Surrogate-model predictions

{"compound": "α-silicon nitride-type Si3N4(0001)–Zr(0001) interface", "method": "ML-r2SCAN+rVV10", "remark": "this method failed its lab check", "work of separation W_sep [J m-2]": 3.33}